Ga2H34C23Se2Br4N4 [P21, no. 4] was studied in ML-r2SCAN+rVV10 shifted to the HSE06 gap, where its long-wavelength index of refraction equals 1.79.
LaIn3NiSb3O13 [P-1, no. 2] was studied in ML-r2SCAN shifted to the HSE06 gap, where its long-wavelength index of refraction equals 2.16.
Mg2F7 [C2/m, no. 12] was studied in ML-r2SCAN+U shifted to the HSE06 gap, where its long-wavelength index of refraction equals 1.469.
Within ML-r2SCAN shifted to the HSE06 gap + SOC, Rb2LiAlBr6 [P-3m1] is found to have a long-wavelength index of refraction of 1.78.
Cu2SeS3 [Cc] was studied in ML-r2SCAN shifted to the HSE06 gap, where its long-wavelength index of refraction equals 3.33.
Within ML-r2SCAN shifted to the HSE06 gap, Sr2TaP3 [Cmc21, no. 36] is found to have a long-wavelength index of refraction of 2.88.
Within ML-r2SCAN+rVV10 shifted to the HSE06 gap, Na2CdSe4 [C2/m, no. 12] is found to have a long-wavelength index of refraction of 2.58.
Within ML-r2SCAN+rVV10 shifted to the HSE06 gap, RbKSn2P2 [P3m1, no. 156] is found to have a long-wavelength index of refraction of 2.85.
BaLa2Se4 [Pnma, no. 62] was studied in ML-r2SCAN+rVV10 shifted to the HSE06 gap, where its long-wavelength index of refraction equals 2.50.
Within ML-r2SCAN+U shifted to the HSE06 gap, Sr5Mg3Mn3Ti5O24 [P1] is found to have a long-wavelength index of refraction of 2.23.
Within ML-r2SCAN+U shifted to the HSE06 gap, Ca2LuFe3O8 [Pmc21, no. 26] is found to have a long-wavelength index of refraction of 2.10.
Sr2ZnHfS5 [Cmc21, no. 36] was studied in ML-r2SCAN+rVV10 shifted to the HSE06 gap, where its long-wavelength index of refraction equals 2.41.
Within ML-r2SCAN+rVV10 shifted to the HSE06 gap, LaCu3S3 [R-3, no. 148] is found to have a long-wavelength index of refraction of 2.85.
La2OSeF2 [P63/m, no. 176] was studied in ML-r2SCAN shifted to the HSE06 gap, where its long-wavelength index of refraction equals 2.10.
Cs2SrSnBr6 [R3] was studied in ML-r2SCAN+rVV10 shifted to the HSE06 gap, where its long-wavelength index of refraction equals 1.85.
Within ML-r2SCAN+rVV10 shifted to the HSE06 gap, NaLiSbCl6 [P-31c, no. 163] is found to have a long-wavelength index of refraction of 1.96.